Machine-learning estimates, not calculations

formula	symmetry	case	theory	remark	result
ZrSiO4	I41/amd	Zn atom occupying a Zr site beside P at a Si site	surrogate HSE06	shallow levels aren't counted	0/-1 level, VBM-referenced 0.9 eV
α-Al2O3	-	complex of N substituting for O and interstitial Na at nearest-neighbour separation	ML-predicted HSE06	-	binding energy (attraction positive) for N_O(-1) + Na_i(-1) → N_O–Na_i(-2) 0.09 eV
4H-SiC	-	Mg on C's site next to interstitial O	ML-HSE06	-	binding energy at E_F = mid-gap 1.97 eV
wurtzite AlN	P63mc	Ag replacing an Al atom next to substitutional W on the Al sublattice	ML-estimated HSE06	-	complex binding energy for total charge +2 1.65 eV
rutile SnO2	-	substitutional Lu on the Sn site in the first coordination shell of Mg on the Sn sublattice	ML-predicted HSE06	-	energy lowering upon pairing, Lu_Sn(-1) + Mg_Sn(0) → Lu_Sn–Mg_Sn(-1) 0.89 eV
rutile germanium dioxide	-	defect pair of a vanadium interstitial and Cd at the Ge position	ML-estimated HSE06 hybrid DFT	-	binding energy (positive if they attract) (Cd_Ge(-2) + vanadium_i(+3) → Cd_Ge–vanadium_i(+1)) 3.14 eV
β-Ga2O3	C2/m	Sr-on-Ga substitution next to Na occupying one Ga site	surrogate HSE06	-	binding energy for Na_Ga(-1) + Sr_Ga(-1) → Na_Ga–Sr_Ga(-2) 0.11 eV
m-HfO2	-	nearest-neighbour pair of the N interstitial and a vacancy on the O sublattice	ML-HSE06	-	binding energy of the complex formed via v_O(+2) + N_i(+2) → v_O–N_i(+4) -0.22 eV
Hf0.5Zr0.5O2 in hafnia's polar orthorhombic form, with Hf and Zr in alternate (001) planes	-	nearest-neighbor pair of W at a Zr site and N replacing an O atom	surrogate HSE06	-	binding energy (positive if they attract) (N_O(-1) + W_Zr(-2) → N_O–W_Zr(-3)) -0.12 eV
α-CaF2	-	nearest-neighbour configuration of one Mn atom in an interstitial position and F at an interstitial site	ML-estimated HSE06	-	binding energy (positive if they attract) (between neutral defects) 5.14 eV
bixbyite Y2O3	-	Nb_Y with a neighbouring V_Y in charge state -1	ML-estimated r2SCAN	-	activation energy for migration 3.3 eV
zinc-blende ZnTe	-	substitutional Ag on the Zn site and the K_i defect side by side	ML-predicted HSE06	-	binding energy (positive if they attract) (Fermi level at mid-gap) 0.5 eV
monoclinic ZrO2	-	F_O-Se_O complex	ML-HSE06	-	charge-conserving binding energy for F_O(0) + Se_O(0) → F_O–Se_O(0) 0.36 eV
zinc-blende AlAs	-	N_i carrying total charge +1	ML-estimated r2SCAN	-	long-range migration barrier 1.61 eV
rhombohedral LaAlO3	-	single Sb atom replacing La in the first coordination shell of Hf on the La sublattice	ML-estimated HSE06	shallow levels aren't counted	+3/+1 ionization level above the VBM 3.02 eV
zincite (ZnO)	-	extra, interstitial C atom beside a F_O substitution	ML-estimated HSE06	shallow levels aren't counted	ε(+2/+1) referenced to the valence band edge 1.04 eV